Properties predicted by machine learning for possibly hypothetical materials.

According to ML-r2SCAN shifted to the HSE06 gap, ZnMn2Se3 (Immm) has a direct absorption edge (α = 10 μm⁻¹) of 2.90 eV.
At the ML-r2SCAN+rVV10 level, NaPuPb2I8 (P-1) shows an E(VB) − E(VB−1) in the spin channel of the valence-band maximum of 0.091 eV.
At the ML-r2SCAN+rVV10 level, Ba2PtCuY2 (#123) shows a lowest plasmon energy of 9.4 eV.
At the ML-r²SCAN level, La16Y3Mg2Sc (C2/m) shows a reflectance at 450 nm of 66.7 %.
At the ML-r2SCAN+U level, BiCrO3 (P-31m) (at 300 K) shows a median lifetime of heat-carrying phonons of 25.4 ps.
According to ML-r²SCAN, IrSi64 (#215) has a F_vib including zero-point energy at 50 K of 60.7 meV atom⁻¹.
At the ML-r2SCAN+U level, Ba2InUO6 (#87) shows an elastic modulus c33 of 211 GPa.
At the ML-HSE level, La12In5Ni18Pd40 (#147) shows an estimated E_gap with SO coupling of 0.03 eV.
At the ML-r²SCAN level, Nb6Mo5Pt (#71) shows a small-sphere absorption in water over the 400–700 nm range of 10.4 μm²/μm³.
According to ML-HSE, SmInBe2O5 (#5) (remark: 4f levels left out) has an estimated E_gap with SO coupling of 4.79 eV.
According to ML-r²SCAN, Sc10Si7 (#162) has a reflectance at 633 nm of 50.5 %.
According to ML-r²SCAN, Ca8ReGe12Mo3Rh14 (#229) has an imaginary dielectric function ε_2 (interband only) at 1 eV of 29.8.
At the ML-r2SCAN with spin–orbit coupling level, Sr3NiTe4 (Pmn21) shows a magnitude of the conduction-band spin splitting of 0.6 meV.
At the ML-r2SCAN+rVV10 level, silver tetrachlorogallate (#82) (evaluated at temperature T = 300 K) shows a phonon frequency at which cumulative κ_lat reaches 50% of the total of 21.1 cm^-1.
At the ML-r²SCAN level, Ti4CoC2 (#63) shows a lowest plasmon energy of 15.2 eV.
At the ML-r2SCAN+rVV10 level, TlIn5Se7 (P21/m) shows an elastic modulus c13 of 29 GPa.